- Cd3BeS4 in I-42m, S self-interstitial: ML-HSE06 (remark: further charges may be stable) (0/+) charge transition level above the VBM 0.64 eV
- Mg3Te2Se in Cc, Ho substitutional on Mg: ML-r²SCAN+rVV10 with HSE06 band edges (remark: further charges may be stable; 4f levels left out) (0/+) charge transition level above the VBM 2.75 eV
- CaFe2O4-type SrIn2O4, F substitutional on O: ML-r²SCAN with HSE06 band edges (remark: further charges may be stable) (0/+) charge transition level above the VBM 3.47 eV
- Zn4(P2As6)3 in C2/m, P vacancy: ML-HSE06 (remark: further charges may be stable) (0/+) charge transition level above the VBM 0.34 eV